## MnGa2C3 [Pmm2, orthorhombic]
ML-r²SCAN results
size of the spin polarisation at Fermi level: 0.8 %

## YSb3Co4O12 [Im-3, cubic]
ML-r2SCAN+U results
zero point energy: 65.9 meV/atom

## Mg3Te2S [P3m1]
ML-r2SCAN+rVV10 and r2SCAN results
largest shear d: 12.0 pC/N

## MgPt2Cu [Imma, orthorhombic]
ML-r²SCAN results
universal anisotropy index: 1.03

## TiZn2InHPd4 [P-62m]
ML-r²SCAN results
sunlight absorbed by an opaque piece: 41.0 %

## Hf2IrPtSnBi [Pmm2], at 300 K
ML-r²SCAN results
median free path (heat carriers): 69 nm

## melilite-type Ca2ZnGe2O7
ML-r²SCAN results
widest phonon gap: 134 cm-1

## Sr2RhH5 [I4mm, tetragonal]
ML-r²SCAN results
hole Frohlich coupling: 2.38

## PtAg2Au5 [Pbam, orthorhombic]
ML-r²SCAN results
unscreened plasma energy of free electrons: 6.37 eV

## CaLaSe2 [I4_1/amd, tetragonal], neutral Ca vacancy (VCa), μ_Ca at the Ca-rich limit
ML-r2SCAN+rVV10 results
unrelaxed formation energy: 2.36 eV

## AcOI [P4/nmm, tetragonal]
ML-r²SCAN results
electron mass (in the ab plane): 0.42 m_e

## Ir4C2S [R-3m, rhombohedral]
ML-r²SCAN results
wavelength (dip in reflectance): 515 nm

## LiNbCo9Bi3O26 [R3m, rhombohedral]
ML-r2SCAN+U results
log moment slope with log volume: 1.03

## MnGa3O6 [P-1], at 300 K
ML-r2SCAN+U results
heat capacity weighted anharmonic linewidth percent of frequency: 1.64

## MnAl2O4 [Fd-3m, cubic]
ML-r2SCAN+U results
highest phonon frequency: 798 cm-1

## Sc4P3 [R-3m, rhombohedral]
ML-r2SCAN+rVV10 results
cohesive energy: 5.38 eV/atom

## LiCaMgSnN3 [C2/m, monoclinic]
ML-r2SCAN shifted to the HSE06 gap results
birefringence at 589 nm: 0.111

## CsLi3ReBr3Cl5 [R3]
ML-r2SCAN+rVV10 shifted to the HSE06 gap results
direct absorption at 589 nm: 0.0 per μm

## Bi2Al4O9(010)/orthorhombic As2S3(100) interface
ML-r2SCAN+rVV10 results
interface dipole: -0.39 eV

## CrAsSe4 [C2/m, monoclinic]
ML-r2SCAN+rVV10 results
Debye temperature of the mean phonon frequency: 296 K

## NiIr8 [Cm]
ML-r²SCAN results
interband ε2 (1 eV): 84

## Bi3Te2Se [I4/mmm, tetragonal]
ML-r2SCAN+rVV10 results
isochoric specific heat at 298 K: 0.153 J/(g K)

## BiCr2HfO8 [C2/m, monoclinic]
ML-r2SCAN+U results
remark: probably metallic, and in good metals electrons carry most of the heat
minimum lattice thermal conductivity: 1.38 W/(m K)

## Mg3AlInAs4 [Pnma]
ML-r²SCAN results
gap slope with pressure: 30 meV/GPa

## Ca2Y2Fe4Hg4O15 [P2_1/c, monoclinic]
ML-r2SCAN+U results
estimated least direct gap slope with log volume: -0.08 eV

## Ca4Ga2Fe2Co7Mo [F-43m]
ML-r²SCAN results
size of the spin polarisation at Fermi level: 22.4 %

## CuRh5Ga2 [Immm, orthorhombic]
ML-r²SCAN results
states at Fermi level with spin-orbit coupling: 0.81 per eV per atom

## SrNbPO6 [P312, trigonal]
ML-r²SCAN results
transverse sound speed: 3.43 km/s

## TiGe2/β-Ga2O3(-201)
ML-r2SCAN with HSE06 band edges results
remark: this method failed a lab check
hole barrier: 4.36 eV

## Y4Cu7Ge6 [Im-3m]
ML-r²SCAN results
reflectance (550 nm): 51.1 %

## NiAl5 [Cmmm, orthorhombic]
ML-r²SCAN results
spin polarisation of current: 9 %

## Tl3In7S12 [P2_1, monoclinic]
ML-r²SCAN results
distance to the next valence band: 0.002 eV